Formula; Space group; System; Functional; Result
Rb3InP2; Ibam; temperature: 300; ML-r2SCAN+rVV10; mean κ_lat at 300 K with no phonon–isotope scattering (r2SCAN phonon BTE) 0.78 W/m-K
rhombohedral RbBiO2; #166; -; ML-r2SCAN+rVV10; mean κ_lat at 300 K with no phonon–isotope scattering (r2SCAN phonon BTE) 3.16 W/m-K
RbGeSbSe3; P21/m; at 300 K; ML-r²SCAN; lattice contribution to thermal conductivity in the isotopically pure limit 0.77 W/m-K
Dy(SH)2Cl; Pnma; -; ML-r2SCAN+D4; mean κ_lat at 300 K with no phonon–isotope scattering (r2SCAN phonon BTE) 2.45 W/m-K
orthorhombic Al2CrO6; #24; -; ML-r²SCAN; mean κ_lat at 300 K with no phonon–isotope scattering (r2SCAN phonon BTE) 5.1 W/m-K
monoclinic BaCaFeF7; #13; at 300 kelvin; ML-r2SCAN+U; lattice contribution to thermal conductivity in the isotopically pure limit 1.09 W/m-K
Sr6PtO8; Fm-3m; at 300 K; ML-r²SCAN; lattice contribution to thermal conductivity in the isotopically pure limit 5.6 W/m-K
monoclinic ordered CaSe0.2S0.8; #12; at 300 kelvin; ML-r²SCAN; lattice contribution to thermal conductivity in the isotopically pure limit 10.0 W/m-K
orthorhombic BaHfTeSe2; #62; -; ML-r²SCAN; mean κ_lat at 300 K with no phonon–isotope scattering (r2SCAN phonon BTE) 1.23 W/m-K
tetragonal Ag2MgGeSe4; #82; -; ML-r²SCAN; mean κ_lat at 300 K with no phonon–isotope scattering (r2SCAN phonon BTE) 0.48 W/m-K
monoclinic Li5PO5; #12; -; ML-r²SCAN; mean κ_lat at 300 K with no phonon–isotope scattering (r2SCAN phonon BTE) 7.0 W/m-K
tetragonal SmMg2SeF5; #129; at 300 kelvin; ML-r²SCAN; lattice contribution to thermal conductivity in the isotopically pure limit 3.5 W/m-K